| Compound | Space group | Case | Method | Result |
|---|---|---|---|---|
| La4Zn7P4O23 | P21/c | (10-1) surface | an ML model of the study of adsorption in HSE06+D4 (starting from r2SCAN's structures) | adsorption energy of H2O by HSE06+D4 -1.16 eV |
| Na2AgIn2(001) surface | I41/amd | - | an ML model of the study of adsorption in HSE06 (starting from r2SCAN+rVV10's structures) | adsorption energy of COOH by HSE06 -0.78 eV |
| CuAs2PdAu4(010) surface | Pmmn | - | ML-RPBE | adsorption energy of N by RPBE 2.14 eV |
| SrLa6YMg6Ru4 | P-3m1 | (11-20) surface | ML-RPBE | adsorption energy of HCOO by RPBE -3.18 eV |
| CoPdGe4(10-12) surface | R-3m | - | ML-RPBE | adsorption energy of O by RPBE 0.58 eV |
| Mo2Si | I4/mcm | (211) surface | ML-RPBE | adsorption energy of O by RPBE -1.38 eV |
| PuNb7Ge2B4N4(001) surface | Immm | - | an ML model of the study of adsorption in HSE06+D4 (starting from r2SCAN's structures) | adsorption energy of H by HSE06+D4 -0.19 eV |
| Mg3BeGa2Te4Se3 | C2/m | (11-1) surface | ML-r2SCAN | adsorption energy of O by r2SCAN 0.39 eV |
| Ti2Re2AlC3 | P63/mmc | (10-13) surface | ML-r2SCAN | adsorption energy of O by r2SCAN -2.00 eV |
| MoRu3Si2(103) surface | P4/mmm | - | ML-RPBE | adsorption energy of H by RPBE -0.69 eV |
| SrNdMgTaO6(001) surface | P-1 | - | ML-r2SCAN | adsorption energy of H by r2SCAN 0.78 eV |
| Ba6Mn23(100) surface | Fm-3m | - | ML-r2SCAN | adsorption energy of H2O by r2SCAN -0.74 eV |
| Ni3PtGa2 | Cmmm | (111) surface | ML-RPBE | adsorption energy of H by RPBE -0.50 eV |
| ScCoGe(111) surface | Pnma | - | an ML model of the study of adsorption in HSE06 (starting from r2SCAN's structures) | adsorption energy of H by HSE06 -1.16 eV |
| LaFe5Ga7(010) surface | Imm2 | - | ML-RPBE | adsorption energy of OH by RPBE -0.85 eV |
| TiMnSi(11-21) surface | P-62m | - | an ML model of the study of adsorption in HSE06+D4 (starting from r2SCAN's structures) | adsorption energy of F by HSE06+D4 -2.33 eV |
| Sc2TcSi2(310) surface | P4/mbm | - | ML-r2SCAN | adsorption energy of H by r2SCAN -1.32 eV |
| Li3NbO4 | P2/c | (010) surface | an ML model of the study of adsorption in HSE06 (starting from r2SCAN's structures) | adsorption energy of OH by HSE06 2.06 eV |
| ZrCuIn5(001) surface | P4/mmm | - | ML-r2SCAN | adsorption energy of O by r2SCAN 0.16 eV |
| Sr2Au2Y(201) surface | P4/mbm | - | ML-RPBE | adsorption energy of H by RPBE -0.57 eV |
| ZnCoP(210) surface | Pnma | - | ML-r2SCAN | adsorption energy of H2O by r2SCAN -0.59 eV |
| KPt2In(100) surface | I-42d | - | ML-RPBE | adsorption energy of OH by RPBE -0.15 eV |
| Mg2Ag3Si(0001) surface | R-3m | - | ML-RPBE | adsorption energy of H by RPBE 0.07 eV |
| TlAgHgSe3(010) surface | P1 | - | ML-BEEF-vdW, on RPBE's structures | adsorption energy of CO by BEEF-vdW -0.09 eV |